{"formula": "Ca6MgGa3SiAs9", "sg": "P1", "xc": "ML-r2SCAN+rVV10", "effective hole mass [m₀]": 0.5}
{"formula": "BaMoO3(100) contact to GeF2(011)", "xc": "ML-r2SCAN+rVV10 with HSE06 band edges", "remark": "this method failed a lab check", "n-SBH [eV]": 1.9}
{"formula": "NaRh2Sn2", "sg": "P4/mbm", "case": "(310) surface", "xc": "ML-RPBE", "RPBE-calculated oxygen adsorption energy ΔE_O* [eV]": 0.4}
{"formula": "a-Te-Sb-Si-Ge (37 at.% Sb, 7 at.% Si and 4 at.% Ge, balance Te)", "xc": "ML-r2SCAN+rVV10", "remark": "a learned potential made the glass", "ΔE_f [eV atom⁻¹]": 0.0}